ML estimates for possibly hypothetical materials

Calculations on Ir5In in Cmmm with ML-r2SCAN yield an imaginary part of the relative permittivity at 633 nm of 39.0.
With ML-r2SCAN with HSE06 band edges, we obtain for Eu on La's site in LaAlO3 in Cmcm (in the growth that favours it most) (remark: further charges may be stable) a formation energy at the VBM for charge state 0 of 0.46 eV.